formula  symmetry  case  functional  remark  result
LaCuW₂O₈  P-1  -  ML-hybrid DFT (HSE06)  -  static dielectric constant 15.4
Ba₀.₅Pb₀.₅SnO₃/AgTaO₃ heterostructure grown on SrTiO₃(001)  -  -  an ML model of a dielectric-dependent hybrid with spin–orbit coupling  this method failed a lab check  hole barrier from Ba₀.₅Pb₀.₅SnO₃ into AgTaO₃ -0.30 eV
CuMg2UO6  P21/c  Cu and Mg on each other's sites, charge: 0  ML-DFT (r2SCAN)  -  E_f (close antisite pair) 0.36 eV
K₂SnF₆ (potassium hexafluorostannate(IV))  P-3m1  F self-interstitial (Fᵢ), defect formation energy minimized over growth conditions  ML-r2SCAN with HSE06 band edges  further charges may be stable  formation energy for EF in the middle of the band gap 1.45 eV